Compound & Symmetry & Functional & Result \\
\hline
VRu & Pmma & ML-r²SCAN & G-modulus 100 GPa \\
Mn$_3$PdN & No. 115 & ML-r²SCAN & estimated VBM–CBM gap 0.00 eV \\